Output of a DFT surrogate for known or invented materials.

BeZn7Se8 [F-43m], Se on Zn's site
functional: ML-r2SCAN with HSE06 band edges
remark: further charges may be stable
(+1/0) charge transition level above the VBM: 0.61 eV

LiCuGa2S4 [Cc], Ga vacancy
functional: ML-DFT-HSE06
remark: further charges may be stable
(+1/0) charge transition level above the VBM: 0.28 eV

orthorhombic GaMg2SbN4 [Pmn2_1, #31], Al at the Mg position
functional: ML-DFT-HSE06
remark: further charges may be stable
(+1/0) charge transition level above the VBM: 2.63 eV

tetragonal MnMg3Te4 [I-42m, #121], Br at the Te position
functional: ML-DD-RSH-CAM
remark: further charges may be stable
(+1/0) charge transition level above the VBM: 3.16 eV

monoclinic Ti2CeO6 [C2/m, #12], native O interstitial
functional: ML-r2SCAN with HSE06 band edges
remark: further charges may be stable
(+1/0) charge transition level above the VBM: 1.33 eV

monoclinic ZrF4 [P2_1/c, #14], Ga at the F position
functional: ML-DFT-HSE06
remark: further charges may be stable
(+1/0) charge transition level above the VBM: 5.71 eV

monoclinic ordered MgI0.5Cl1.5 [P2/m, #10], native I interstitial
functional: ML-DFT-HSE06
remark: further charges may be stable
(+1/0) charge transition level above the VBM: 2.06 eV

tetragonal AlHg2GaSe4 [I-4, #82], Hg-on-Ga antisite defect
functional: ML-r2SCAN+rVV10 with HSE06 band edges
remark: further charges may be stable
(+1/0) charge transition level above the VBM: 0.19 eV